Estimates for ideal, clean interfaces

Q: What does ML-estimated r²SCAN+rVV10 give for the Cmc2$_{1}$ HfGeTe$_{4}$ (010)/F$\bar{4}$3m ZnS (110) interface?
A: The work of separation is 0.3 J/m².

Task: estimate the ML-estimated r²SCAN+rVV10 result for the P6$_{3}$/mmc Ti$_{3}$Al (10$\bar{1}$0)/R$\bar{3}$m MoB$_{2}$ (10$\bar{1}$1) interface.
Answer: work of separation 5.5 J/m²

Q: What does ML-estimated r²SCAN+rVV10 give for the Pnma GdGaO$_{3}$ (100)/Fm$\bar{3}$m Li$_{2}$Te (110) interface?
A: The work of separation is 0.5 J/m².

Task: estimate the ML-estimated r²SCAN+rVV10 result for the P6$_{3}$/mmc Cd (10$\bar{1}$1)/P6$_{3}$/mmc NbSe$_{2}$ (0001) interface.
Answer: work of separation 0.9 J/m²

Task: estimate the ML-estimated r²SCAN+rVV10 result for the corundum-type Al$_{2}$O$_{3}$ (01$\bar{1}$2)/Sn (100) interface (remark: this method failed a lab check: a work of adhesion's change between two substrates).
Answer: work of separation 0.5 J/m²

Task: estimate the ML-estimated r²SCAN+rVV10 result for the P2$_{1}$/c Co$_{2}$Al$_{9}$ (001)/Fm$\bar{3}$m RbF (100) interface (remark: this method failed a lab check: work of separation).
Answer: work of separation 0.6 J/m²

Task: estimate the ML-estimated r²SCAN+rVV10 result for the Fm$\bar{3}$m VN (100)/I$\bar{4}$2d MgSiAs$_{2}$ (001) interface (remark: this method failed a lab check: work of separation).
Answer: work of separation 1.1 J/m²

Q: What does ML-estimated r²SCAN+rVV10 give for the Pm$\bar{3}$m Ca$_{3}$SnO (100)/Pa$\bar{3}$ MgTe$_{2}$ (100) interface?
A: The work of separation is 1.3 J/m².

Task: estimate the ML-estimated r²SCAN+rVV10 result for the F$\bar{4}$3m GaSb (111)A/F$\bar{4}$3m AlSb (111)B interface.
Answer: work of separation 2.1 J/m²

Q: What does ML-estimated r²SCAN+rVV10 give for the Pm$\bar{3}$m HfRu (111)/P6/mmm VB$_{2}$ (10$\bar{1}$2) interface?
A: The work of separation is 4.5 J/m².

Q: What does ML-estimated r²SCAN+rVV10 give for the Al-terminated AlB$_{2}$ (0001)/CuAu (101) interface (remark: this method has passed no lab check, and failed one on pairs that react)?
A: The work of separation is 2.9 J/m².

Task: estimate the ML-estimated r²SCAN+rVV10 result for the R$\bar{3}$m Ti$_{5}$Al$_{2}$C$_{3}$ (0001)/P6$_{3}$mc BeO (10$\bar{1}$0) interface (remark: this method failed a lab check: work of separation).
Answer: work of separation 1.8 J/m²

Task: estimate the ML-estimated r²SCAN+rVV10 result for the P6$_{3}$/mmc Sm (0001)/Fm$\bar{3}$m ScB$_{12}$ (111) interface.
Answer: work of separation 4.5 J/m²

Q: What does ML-estimated r²SCAN+rVV10 give for the Pm$\bar{3}$m LuMg (100)/P$\bar{3}$m1 Ag$_{2}$BaS$_{2}$ (0001) interface (remark: this method failed a lab check: work of separation)?
A: The work of separation is 2.8 J/m².

Q: What does ML-estimated r²SCAN+rVV10 give for the Pm$\bar{3}$m TbMg (110)/P4$_{2}$/m La$_{2}$Pd$_{2}$O$_{5}$ (110) interface (remark: this method failed a lab check: work of separation)?
A: The work of separation is 3.2 J/m².

Task: estimate the ML-estimated r²SCAN+rVV10 result for the Pm$\bar{3}$m TmIn$_{3}$ (110)/C2/m Pt$_{3}$Si (10$\bar{1}$) interface.
Answer: work of separation 3.1 J/m²

Q: What does ML-estimated r²SCAN+rVV10 give for the Pnma SrCaSi (001)/C2/c LaNbO$_{4}$ (010) interface?
A: The work of separation is 0.7 J/m².

Q: What does ML-estimated r²SCAN+rVV10 give for the Pm$\bar{3}$m FeNi$_{3}$ (111)/P4$_{2}$/mnm TaO$_{2}$ (100) interface?
A: The work of separation is 1.9 J/m².

Task: estimate the ML-estimated r²SCAN+rVV10 result for La(001) on Sr-ended SrHfO3(101) (orthorhombic perovskite structure) (remark: this method failed a lab check: a work of adhesion's change between two substrates).
Answer: work of separation 1.1 J/m²

Task: estimate the ML-estimated r²SCAN+rVV10 result for the F$\bar{4}$3m InP (100)/Pnma ThS$_{2}$ (100) interface.
Answer: work of separation 1.2 J/m²

Q: What does ML-estimated r²SCAN+rVV10 give for the Fm$\bar{3}$m Co (110)/Pnma Ni$_{2}$Si (100) interface?
A: The work of separation is 4.5 J/m².

Task: estimate the ML-estimated r²SCAN+rVV10 result for the P4$_{1}$32 Nb$_{3}$Al$_{2}$C (100)/I4$_{1}$md TaAs (001) interface.
Answer: work of separation 4.7 J/m²

Q: What does ML-estimated r²SCAN+rVV10 give for Cmcm Hf3AlN(010) on P-4m2 Ga2AsP(112) [zincblende (110)] (remark: this method failed a lab check: work of separation)?
A: The work of separation is 3 J/m².

Q: What does ML-estimated r²SCAN+rVV10 give for the P$\bar{6}$m2 ZrTe (11$\bar{2}$0)/P$\bar{6}$2m Pd$_{2}$Si (0001) interface?
A: The work of separation is 2.3 J/m².